Formula	Symmetry	Case	Theory	Remark	Result
cubic AlN	F$\bar{4}$3m, #216	sulfur on the nitrogen site	ML-hybrid DFT (HSE06)	further charges may be stable	E(+/0) - E$_{VBM}$ 4.50 eV
Na$_{2}$AgTl$_{2}$	R$\bar{3}$m, #166	(10$\bar{1}$1) face	ML-DFT (r2SCAN)	-	surface energy per unit area 0.32 J/m2
CuInZrSe$_{3}$	Cmcm, #63	nitrogen on the selenium site	ML-r2SCAN with HSE06 band edges	further charges may be stable	E(0/-) - E$_{VBM}$ 0.00 eV
SnGeSe glass (atomic ratio Sn:Ge:Se = 14:8:78)	-	-	ML-DFT (r2SCAN)	a learned potential made the glass	static dielectric constant 10.4
ordered Ta$_{1.8}$Nb$_{1.2}$Bi$_{4}$Te	R3m, #160	-	ML-r2SCAN+rVV10	-	predicted energy band gap 0.00 eV
TaAl$_{4}$	I4/m, #87	(001) face	ML-DFT (r2SCAN)	-	work function φ 4.21 eV
CsLiMoO$_{4}$	I$\bar{4}$, #82	(100) face	ML-DFT (r2SCAN)	-	IP 7.22 eV
C14H12BrN5	P-1	-	ML-r2SCAN+rVV10	-	m$_{h}$* 7.9 m0
Y–Ta–O glass (23.7 at.% Y, 11.7 at.% Ta and 64.7 at.% O)	-	-	ML-DFT (r2SCAN)	a learned potential made the glass	ΔE$_{f}$ -3.38 eV per atom
Hf (0001)/ML PtSe$_{2}$ contact	-	-	ML-r2SCAN+rVV10 with HSE06 band edges	this method failed a lab check	n-type SBH 1.34 eV
GeSiTeSe glass (atomic ratio Ge:Si:Te:Se = 20:16:24:40)	-	-	ML-r2SCAN+D3	a learned potential made the glass	ΔE$_{f}$ -0.16 eV per atom
amorphous Ta55Ba26Si13B6 oxide	-	-	ML-r2SCAN with HSE06's shift	a learned potential made the glass; this method failed a lab check	predicted optical band gap E$_{g}$ from the Tauc plot 4.98 eV